Machine-learning estimates, not calculations

Pt (001) bonded to Ti-terminated Mn5Si3-structured Ti₅Si₃ (0001) was studied in surrogate r2SCAN+rVV10 (remark: this method has passed no lab check, and failed one on pairs that react), where its work of separation equals 5.9 J/m².
Within surrogate r2SCAN+rVV10, CoSi (110) with a HfRu (110) overlayer is found to have a work of separation of 4.2 J/m².
Within surrogate r2SCAN+rVV10, CdSiAs₂ (110) with a WN (10-10) overlayer (remark: this method failed a lab check: work of separation) is found to have a work of separation of 0.4 J/m².
Within surrogate r2SCAN+rVV10, AlSb (110) with a SiB₃ (100) overlayer is found to have a work of separation of 2.1 J/m².
Within surrogate r2SCAN+rVV10, CuBr (100) with a SnO (001) overlayer is found to have a work of separation of 0.6 J/m².
Within surrogate r2SCAN+rVV10, SrZn₂As₂ (10-11) with a Na (100) overlayer (remark: this method failed a lab check: work of separation) is found to have a work of separation of 0.5 J/m².
Pm-3m NdCd(100) on P63/mcm Zr5Ge3(10-10) was studied in surrogate r2SCAN+rVV10, where its work of separation equals 2.8 J/m².
Sm₂O₂S (01-11) with a ZrSe₂ (0001) overlayer was studied in surrogate r2SCAN+rVV10, where its work of separation equals 0.4 J/m².